All results below come from a machine-learned surrogate that estimates what the named method would give; none is a calculation or measurement. Some random noise has been added.

Note on an interstitial C atom at the interface that Ge (100) forms with Cr (bcc) (remark: an idealized interface): segregation energy (dopant energy at the best interface site minus that inside the semiconductor) with estimated r2SCAN is -3.9 eV.
The energy of segregation (dopant at the optimal interface site minus dopant in the semiconductor) obtained with estimated r2SCAN for a substitutional S atom in the interfacial region of Sb/Si (100) (remark: an idealized interface) is -1.9 eV.
With exchange and correlation described by estimated r2SCAN, the interfacial segregation energy for the B_Si substitutional defect at the interface of Re on Si (111) (remark: an idealized interface) is about -0.4 eV.
According to estimated r2SCAN, the dopant segregation energy (positive if the dopant prefers the semiconductor interior to every interface site) for the Ru interstitial at the boundary between Si (111) and a film of Ta2AlC (remark: an idealized interface) equals -2.9 eV.
In estimated r2SCAN, the dopant segregation energy (best interface site relative to the semiconductor interior, negative if the interface is preferred) associated with B at an interstitial site placed at the PdCu3-on-Si (111) interface (remark: an idealized interface) is about -2.70 eV.
The predicted energy of segregation (dopant at the optimal interface site minus dopant in the semiconductor) for Sn substituting for Si at the boundary between Si (100) and a film of a-Zr0.9Al0.1O1.95 (remark: an idealized interface; a learned potential made the glass), using estimated r2SCAN, is 0.20 eV.
For the minimum segregation energy (interface minus semiconductor interior, at the most favourable site) of Sb on the Si sublattice at the a-B0.9Hf0.1O1.55/Si (100) interface (remark: an idealized interface; a learned potential made the glass), estimated r2SCAN yields -0.4 eV.
Note on Ag at an interstitial site at the boundary between Si (110) and a film of V (bcc) (remark: an idealized interface): bulk-to-interface segregation energy with estimated r2SCAN is -2.0 eV.
The estimated r2SCAN number for the energy of segregation (dopant at the optimal interface site minus dopant in the semiconductor) of the Ru_i defect at the interface of Bi on Ge (111) (remark: an idealized interface) is -1.4 eV.
The entry for an interface between CuAl and Si (111) containing an extra vanadium atom between lattice sites (remark: an idealized interface) records the estimated r2SCAN interfacial segregation energy as -2.9 eV.
According to estimated r2SCAN, the segregation energy (best interface site versus semiconductor bulk, negative values favour pile-up) for the As_Ge substitutional defect at the Ge (100) face beneath a layer of Mo (remark: an idealized interface) equals -1.0 eV.
